InZnTi3 (C2/m, monoclinic) by ML-PBEsol + SOC -> electrical resistivity at 300 K 120 μΩ-cm
In8LaCa7 (Cmcm, orthorhombic) by ML-r²SCAN -> electrical resistivity at 300 K 36.6 μΩ-cm